These calculated values have been blurred a little, so none is exact

Compound; Space group; System; Method; Remark; Result
cubic Sc₂O₃; -; Mg(Sc)-Al(Sc) pair; approximate HSE06; "the host may rearrange around Al_Sc–Mg_Sc(+1); the host may rearrange around Al_Sc–Mg_Sc(+2)"; transition level ε(+/2+) measured from the VBM 0.81 eV
CdTe; -; point defect v(Cd); approximate HSE06; -; transition level ε(2-/0) measured from the VBM 0.38 eV
hexagonal La2O3; P-3m1; interstitial H next to interstitial O; approximate HSE06; -; transition level ε(+/2+) measured from the VBM -0.04 eV
wurtzite BeO; P63mc; F on O's site next to a vacancy of Be; approximate HSE06; -; transition level ε(3-/-) measured from the VBM 9.27 eV
beta-Si₃N₄; P6₃/m; C(N)-B(Si) pair; approximate HSE06; -; transition level ε(+/2+) measured from the VBM 0.45 eV
rhombohedral LaAlO3; R-3c; Sr on La's site next to interstitial H; approximate HSE06; -; transition level ε(2-/0) measured from the VBM 4.13 eV
α-Al₂O₃; R3̄c; point defect Li(Al); approximate HSE06; the host may rearrange around Li_Al(+1); transition level ε(0/+) measured from the VBM 0.54 eV
zinc-blende ZnS; -; v(Zn)-v(Zn) pair; approximate HSE06; "v_Zn–v_Zn(0) can rearrange into a lower defect; v_Zn–v_Zn can rearrange into a lower defect"; transition level ε(2-/0) measured from the VBM 1.15 eV
zinc-blende InP; F-43m; C on P's site next to a vacancy of In; approximate HSE06; "C_P–v_In(+1) can rearrange into a lower defect; C_P–v_In(0) can rearrange into a lower defect; C_P–v_In can rearrange into a lower defect"; transition level ε(0/+) measured from the VBM 0.11 eV
HfSiO₄; I4₁/amd; point defect F(O); approximate HSE06; the host may rearrange around F_O(-1); transition level ε(-/+) measured from the VBM 5.17 eV
2H-WSe₂; P6₃/mmc; point defect N(Se); approximate HSE06; at or just beyond a band edge in HSE06; transition level ε(0/+) measured from the VBM 0.09 eV
α-quartz SiO2; P3221; Sn on Si's site next to interstitial Cu; approximate HSE06; the host may rearrange around Sn_Si–Cu_i(-1); transition level ε(-/+) measured from the VBM 4.26 eV
GaAs; -; v(Ga)-v(As) pair; approximate HSE06; -; transition level ε(2-/0) measured from the VBM 0.16 eV
2H-WS2; P63/mmc; Cl on S's site next to Re on W's site; approximate HSE06; at or just beyond a band edge in HSE06; transition level ε(+/2+) measured from the VBM -0.49 eV
GaP; -; Hᵢ-Zn(Ga) pair; approximate HSE06; -; transition level ε(2-/0) measured from the VBM 1.86 eV
AlN; -; point defect Mn(Al); approximate HSE06; -; acceptor ionization energy (-/0) 2.37 eV
ZnO; -; point defect Cu(Zn); approximate HSE06; at or just beyond a band edge in HSE06; acceptor ionization energy (-/0) 2.89 eV
hexagonal BN; -; v(B)-C(B) pair; approximate HSE06; -; acceptor ionization energy (-/0) 2.37 eV
m-ZrO₂; -; Ti(Zr)-Mg(Zr) pair; approximate HSE06; "the host may rearrange around Mg_Zr–Ti_Zr(+2); the host may rearrange around Mg_Zr–Ti_Zr(+1)"; transition level ε(+/2+) measured from the VBM -0.17 eV
zinc-blende Si₀.₅Ge₀.₅; -; v(Si)-P(Ge) pair, ordered mixed crystal; approximate HSE06; -; transition level ε(2-/-) measured from the VBM 0.17 eV
GaN; -; C(N)-B(Ga) pair; approximate HSE06; "B_Ga–C_N(+4) has rearranged away from the named sites; B_Ga–C_N(+3) has rearranged away from the named sites"; transition level ε(3+/4+) measured from the VBM 0.03 eV
Si; -; S(Si)-Ge(Si) pair; approximate HSE06; -; transition level ε(+/2+) measured from the VBM 0.77 eV
HfO₂; Pca2₁; F(O)-C(O) pair; approximate HSE06; -; transition level ε(-/+) measured from the VBM 2.41 eV
beta-Ga2O3; C2/m; Al on Ga's site next to N on O's site; approximate HSE06; -; acceptor ionization energy (-/0) 2.28 eV